Source of all values: a machine-learned model estimating the named method's output, not calculations or measurements. Some random noise has been added.

With ML-r2SCAN meta-GGA, the relaxed film-substrate work of separation for the Mo (110)/bixbyite-type Sc₂O₃ (110) interface with Mg at a dose of 2.9e14 cm^-2 (remark: not checked against measurements) is about 1.2 J/m2.
Applied to the N_i defect located at the SiGe (001)/CoSi boundary (remark: an idealized interface), ML-r2SCAN meta-GGA gives the interfacial segregation energy (energy at the preferred interface site, taking the semiconductor interior as zero) as about -2.1 eV.
Based on ML-HSE06 hybrid DFT, the interstitial-to-cluster binding energy for a single Cu interstitial added to the dopant-decorated vacancy Mg2V in diamond-cubic Ge (Fd-3m, #227) (remark: all defects neutral) is estimated at 1.8 eV.
With the ML-HSE06 hybrid DFT functional, the total vacancy-dopant binding energy for a cluster of one N and one S substituted next to a vacancy in diamond-cubic Ge (Fd-3m) (remark: all defects neutral) works out to 3.97 eV.
With exchange and correlation described by ML-HSE06 hybrid DFT, the pairing energy for neutral pair from neutral constituents (isolated defects minus complex) for interstitial Cr next to interstitial Fe in InGaZnO4 (P2/m, an ordered alloy) is 1.3 eV.
ML-HSE06 hybrid DFT puts the attachment energy (one extra neutral interstitial joining a neutral cluster, positive if bound) for a vacancy decorated with four B on adjacent substitutional sites in Ge after capturing an extra Mo atom between lattice sites at 4.4 eV.
With exchange and correlation described by ML-r2SCAN meta-GGA, the minimum segregation energy (interface minus semiconductor interior, at the most favourable site) for Mg at a site normally held by Si at an interface site in the YRh/Si (001) stack (remark: an idealized interface) is about -2.96 eV.
For the V_Ga–Mn_Ga center in CuAu-type In0.5Ga0.5As (ordered mixed crystal), the pairing energy for neutral defects (> 0 is attractive) at the ML-HSE06 hybrid DFT level of theory is 0.6 eV.
Density functional theory with ML-r2SCAN+rVV10 puts the film-substrate work of separation (including relaxation, with the impurity remaining on the surface where it is more stable) for the NiAl (110)-on-CrB-type VB (101) interface carrying B impurities at 1.5e14 cm⁻² (remark: this method has passed no lab check, and failed one on pairs that react) at 3.97 J/m2.
The predicted binding energy of the complex (neutral pair from neutral constituents, energy released on pairing) for a nearest-neighbor Cr_i–S_i pair in 2H-WS2, using ML-HSE06 hybrid DFT, is 1.97 eV.
Checked the ML-HSE06 hybrid DFT complex binding energy for neutral pair from neutral constituents (energy released on pairing) for a calcium-on-silicon substitution adjacent to a gold-on-silicon substitution in zinc-blende SiGe (ordered mixed crystal) and got 0.95 eV.
